Properties predicted by machine learning (not simulated directly)

With ML-r2SCAN+rVV10, we obtain for amorphous W54Zr34Bi12 oxide (remark: a learned potential made the glass) a Young's modulus of elasticity of 52.5 GPa.